Estimates for ideal, clean interfaces

Q: What does surrogate r2SCAN+rVV10 give for cerium(001) on a palladium silicide (0001) substrate (remark: this method has passed no lab check, and failed one on pairs that react)?
A: The interfacial work of separation is 3.3 J m⁻².